Tc₁₂Fe₁₇ [I4̄3m], (110) facet / ML-r2SCAN / E_vac − EF 4.50 eV
NiTe₂P₂Ru [P1], neutral Ni vacancy, Ni-rich conditions / ML-r2SCAN / ΔEf 2.21 eV
amorphous nickel-hafnium-titanium (49 at.% Ni, 32 at.% Hf and 19 at.% Ti) / ML-r2SCAN (remark: a learned potential made the glass; the modulus is about 15% above a fully relaxed glass's) / modulus of elasticity 102 GPa
In₂ThO₄ [P4/mmm], substitutional Y impurity at the Th site / ML-DD-RSH-CAM (remark: further charges may be stable) / acceptor level (0/-) above Ev 0.90 eV
Gd₃VSiSnO₁₁ [Cmcm], Gd–V antisite pair, charge: 0 / ML-r2SCAN / formation energy of a close antisite pair 3.16 eV
β-Al₀.₂₅In₀.₅Ga₁.₂₅O₃/β-AlIn₀.₅Ga₀.₅O₃ heterostructure on a (010) β-AlGaO₃ substrate / an ML model of a dielectric-dependent hybrid with spin–orbit coupling (remark: this method failed a lab check) / barrier height for holes going from β-Al₀.₂₅In₀.₅Ga₁.₂₅O₃ to β-AlIn₀.₅Ga₀.₅O₃ 0.20 eV
TiO₂(101) [I4₁/amd] covered by tetragonal InGaSb₂(001) [zincblende (100)] / ML-r2SCAN+rVV10 with HSE06 band edges / barrier height for holes going from InGaSb₂ to TiO₂ 3.62 eV
Si in Ni at 450 K / ML-r2SCAN / ΔG_seg (bulk → GB) -0.42 eV
FrBe2F5 [C2], (10-1) surface / ML-r2SCAN / surface energy σ 0.32 J/m2
K(110) on Ga2O3(0001) (corundum structure) / ML-r2SCAN+rVV10 (remark: this method failed a lab check) / work of separation 1.22 J/m2
C₆H₆BrN₅ [P2₁] / ML-r2SCAN+rVV10 / effective hole mass 7.7 m₀
SrCeS₃ [Pnma], substitutional Cl impurity at the S site, defect formation energy minimized over growth conditions / ML-r2SCAN+rVV10 with HSE06 band edges (remark: further charges may be stable) / E_form (EF at midgap) -0.11 eV